Compound	Symmetry	Theory	Result
Br9 Mg1 Ti1 Tl3	P6_322	ML-r²SCAN	electronic dielectric permittivity ε_el (r2SCAN meta-GGA) 4.58
Gd2 O4 Sr1	Pnma	ML-r²SCAN	electronic dielectric constant 4.05
O5 Sr1 Zr2	Cmcm	ML-HSE06, on the structure from r2SCAN	electronic contribution to the relative permittivity at the HSE06 level 3.58
La1 O2 Sc1 Se1	C2/c	ML-HSE06, on the structure from r2SCAN	electronic contribution to the relative permittivity at the HSE06 level 5.35